Sc₄TiN₄ (space group I4/m) | ML-r²SCAN | imaginary part of the dielectric constant due to interband transitions at 5 eV: 6.15
MoGa₂ (space group Cmcm) | ML-r²SCAN | imaginary part of the dielectric constant due to interband transitions at 5 eV: 19.9
Zn2Sn2O3 (space group C2/m) | ML-r²SCAN | imaginary part of the dielectric constant due to interband transitions at 5 eV: 4.98
TaAu6Ga (space group P4/mmm) | ML-r²SCAN | imaginary part of the dielectric constant due to interband transitions at 5 eV: 7.44
BaMgAg2Ga (space group Imm2) | ML-r²SCAN | imaginary part of the dielectric constant due to interband transitions at 5 eV: 3.79
Ta₃GePd₂ (space group Cmmm) | ML-r²SCAN | imaginary part of the dielectric constant due to interband transitions at 5 eV: 10.9
Ca₃₀Ga₂₅Ru₂Au₃ (space group Cmmm) | ML-r²SCAN | imaginary part of the dielectric constant due to interband transitions at 5 eV: 5.17
La₃Zn₄P₄F₂ (space group I4/mmm) | ML-r²SCAN | imaginary part of the dielectric constant due to interband transitions at 5 eV: 8.9
La₈Ge₂BiAsSe₄ (space group Ibam) | ML-r²SCAN+rVV10 | imaginary part of the dielectric constant due to interband transitions at 5 eV: 7.75
PtRh₂Sb₂ (space group C2/m) | ML-r²SCAN | imaginary part of the dielectric constant due to interband transitions at 5 eV: 9.9
Zr₄RuZn₃ (space group P4/mmm) | ML-r²SCAN | imaginary part of the dielectric constant due to interband transitions at 5 eV: 8.8
V₄TaMo₂ (space group P1̄) | ML-r²SCAN | imaginary part of the dielectric constant due to interband transitions at 5 eV: 14.3
CoRhTe₄ (space group P2/m) | ML-r²SCAN | imaginary part of the dielectric constant due to interband transitions at 5 eV: 5.76
Ti₃TaSb₄ (space group Immm) | ML-r²SCAN | imaginary part of the dielectric constant due to interband transitions at 5 eV: 12.5
Mo₂CrSi (space group P4mm) | ML-r²SCAN | imaginary part of the dielectric constant due to interband transitions at 5 eV: 13.2
W₅AuBi₃ (space group P6₃/mcm) | ML-r²SCAN | imaginary part of the dielectric constant due to interband transitions at 5 eV: 13.6
Mg₄In₄Sn (space group I4/mmm) | ML-r²SCAN | imaginary part of the dielectric constant due to interband transitions at 5 eV: 1.12
La4Ga2Te (space group Cmcm) | ML-r²SCAN | imaginary part of the dielectric constant due to interband transitions at 5 eV: 7.45
tin ditelluride (space group P3̄m1) | ML-r²SCAN+rVV10 | imaginary part of the dielectric constant due to interband transitions at 5 eV: 7.93
MgZr₁₂Ni₂B₄Rh₂ (space group P2/m) | ML-r²SCAN | imaginary part of the dielectric constant due to interband transitions at 5 eV: 9.7
HfVZn₂ (space group Imm2) | ML-r²SCAN | imaginary part of the dielectric constant due to interband transitions at 5 eV: 8.37
Pt₃P (space group Imm2) | ML-r²SCAN | imaginary part of the dielectric constant due to interband transitions at 5 eV: 9.0
CeU4O10 (space group R-3m) | ML-r²SCAN+U | imaginary part of the dielectric constant due to interband transitions at 5 eV: 3.99
Ca4ZnTa3C8 (space group P21/m) | ML-r²SCAN | imaginary part of the dielectric constant due to interband transitions at 5 eV: 5.94